Surrogate-model predictions

Formula & Method & Remark & Result \\
\hline
cubic Ar (110)/yellow TlI (001) & ML-estimated r²SCAN+rVV10 & - & work of separation per unit area 0.12 J/m² \\
cubic ThN (100)/cubic La$_2$Hf$_2$O$_7$ (110) & ML-estimated r²SCAN+rVV10 & this method failed a lab check: work of separation & work of separation per unit area 1.55 J/m² \\
Cu(111) on CaMoO4(001) (scheelite structure) & ML-estimated r²SCAN+rVV10 & this method failed a lab check: a work of adhesion's change between two substrates & interface separation energy 0.6 J/m² \\
cubic Sr$_3$SnO (100)/hexagonal LaCu$_2$ (0001) & ML-estimated r²SCAN+rVV10 & - & work of separation per unit area 1.84 J/m² \\
Pm-3m CoAl(110) on P21/m Y2S3(10-1) & ML-estimated r²SCAN+rVV10 & this method failed a lab check: work of separation & work of separation per unit area 1.05 J/m² \\
Fm-3m InTe(111) on P4/nmm SnO(001) & ML-estimated r²SCAN+rVV10 & this method failed a lab check: work of separation & work of separation per unit area 0.44 J/m² \\
hexagonal close-packed Lu (10$\bar{1}$0)/β-DyH$_2$ (110) & ML-estimated r²SCAN+rVV10 & - & work of separation per unit area 1.75 J/m² \\
hexagonal NbSe$_2$ (0001)/rhombohedral PdCoO$_2$ (01$\bar{1}$2) & ML-estimated r²SCAN+rVV10 & - & work of separation per unit area 0.91 J/m² \\